Surrogate-model predictions

germanium, substitutional Mo on the Ge sublattice diffusing with a Ge vacancy with charge +1 / ML-predicted HSE06 / activation energy for migration: 1.34 eV
ZnSe, La in interstitial configuration with charge +3, zinc-blende / surrogate r2SCAN / migration enthalpy: 1.32 eV
CdTe, vacancy-assisted Re on Cd sites (with V_Cd) with charge -2, zinc-blende / estimated HSE06 / migration energy: 1.64 eV
GeO2 in P3121, migration of interstitial cobalt, α-quartz, charge +1 / ML-predicted r2SCAN / long-range migration barrier: 0.38 eV
monoclinic ZrO2, mobile interstitial Ta in charge state +3 / surrogate r2SCAN / long-range migration barrier: 2.4 eV
3C-SiC, interstitial Fe atoms in the +1 charge state / ML-estimated r2SCAN / long-range migration barrier: 2.56 eV
α-Al2O3, Co interstitial in the +2 charge state / ML-predicted r2SCAN / long-range migration barrier: 3.22 eV
Au in Fm-3m, Y on Au moving with a neighbouring V_Au, fcc / ML-r2SCAN / migration barrier: 1.24 eV
HfZrO4 in Pc, Cr in interstitial configuration, q = +2, ordered ferroelectric / ML-predicted HSE06 / migration barrier: 2.32 eV
ZnO in P63mc, Ge interstitial [0], wurtzite / estimated r2SCAN / activation energy for migration: 0.96 eV
Co in P63/mmc, Bi migration by the vacancy mechanism, hcp, on Co's site, paired with a vacancy of Co / ML-r2SCAN / long-range migration barrier: 1.1 eV
TiN, vacancy-assisted O on Ti sites (with V_Ti), rock-salt / estimated r2SCAN / migration barrier: 4.33 eV
AlN, Hf in interstitial configuration in charge state +2, wurtzite / ML-predicted r2SCAN / hopping barrier for long-range diffusion: 1.99 eV
ZnTe, diffusing S interstitials [0], zinc-blende / surrogate HSE06 / migration barrier: 0.65 eV
fluorite CaF2, Ta on Ca moving with a neighbouring V_Ca in the +1 charge state / ML-estimated r2SCAN / migration barrier: 3.18 eV
MoS2 in P63/mmc, interstitial O diffusion, bulk 2H, charge -2 / ML-estimated HSE06 / migration barrier: 1.62 eV
BeO in P63mc, Cu hopping via vacancies, wurtzite, on Be's site, paired with a vacancy of Be, charge -4 / ML-estimated r2SCAN / migration barrier: 1.87 eV
Y3Al5O12 in Ia-3d, Be migration by the interstitial mechanism, garnet, charge +2 / ML-r2SCAN / diffusion barrier: 0.91 eV
GaSb, interstitial Pt, q = +2, zinc-blende / estimated r2SCAN / migration energy: 0.76 eV
GaN in P63mc, +1 state of mobile interstitial Ru, wurtzite / surrogate r2SCAN / long-range migration barrier: 1.49 eV
La2O3, O-site Si with an adjacent O vacancy, q = 0, hexagonal / surrogate r2SCAN / migration enthalpy: 2.08 eV
HfO2, -5 state of In_Hf with a neighbouring V_Hf, monoclinic / ML-HSE06 / energy barrier for diffusion (excluding formation): 2.36 eV
C, W(C) diffusing via V(C) in charge state +2, diamond-cubic / surrogate HSE06 / long-range migration barrier: 8.71 eV
bixbyite In2O3, C interstitial in charge state +4 / ML-r2SCAN / hopping barrier for long-range diffusion: 1.77 eV
ZrSiO4 in I41/amd, N_i with charge +1, zircon-type / ML-HSE06 / long-range migration barrier: 2.09 eV
WS2 in P63/mmc, Cr migration by the interstitial mechanism, bulk 2H, charge +3 / ML-estimated HSE06 / hopping barrier for long-range diffusion: 1.23 eV
YOF in R-3m, Ta in interstitial configuration in the +3 charge state, rhombohedral / ML-estimated r2SCAN / energy barrier for diffusion (excluding formation): 1.92 eV
BAs in F-43m, +3 state of the La_B–V_B complex, zinc-blende / ML-predicted r2SCAN / rate-limiting migration barrier: 4.12 eV
Si3N4, interstitial Ta atom, q = +1, β-phase / ML-estimated r2SCAN / migration enthalpy: 1.02 eV
Sc2O3 in Ia-3, Fe migration by the interstitial mechanism, bixbyite, charge +2 / ML-estimated r2SCAN / hopping barrier for long-range diffusion: 1.35 eV
InP in F-43m, Cd hopping via vacancies, zinc-blende, on In's site, paired with a vacancy of In, charge -4 / ML-predicted HSE06 / energy barrier for diffusion (excluding formation): 1.87 eV
fluorite-type CoSi2, Lu substituting Si and migrating via a Si vacancy / surrogate r2SCAN / energy barrier for diffusion (excluding formation): 2.34 eV